{"compound": "Sc3Ta2Si8Pd3Rh4", "space_group": "Cmcm", "method": "ML-DFT (r2SCAN)", "R at λ = 633 nm [%]": 51}
{"compound": "LaAl5In7", "space_group": "P63/m", "method": "ML-DFT (r2SCAN)", "Im ε_inter at ħω = 1 eV": 96}
{"compound": "Zn4Sc2Te5", "space_group": "I41/amd", "method": "ML-r2SCAN+rVV10", "mass per unit volume [g/cm^3]": 5.7}
{"compound": "K2In2SnO6", "space_group": "C2/m", "method": "ML-r2SCAN shifted to the HSE06 gap", "direct absorption onset at α = 10 μm⁻¹ [eV]": 5.0}